Estimated by a model fitted to DFT

We ran ML-r²SCAN+rVV10 on a Pd(111)/ZrO2(001) (baddeleyite structure) stack (remark: this method failed a lab check: a work of adhesion's change between two substrates) and found that its ideal work of separation is 1.37 J m-2.